Estimated by a model fitted to DFT

ML-predicted DFT-HSE06 gives F on P's site next to Mg on Ga's site in zinc-blende GaP (F-43m) (remark: shallow levels aren't counted) a (+1/0) defect level above the top of the valence band of 1.27 eV.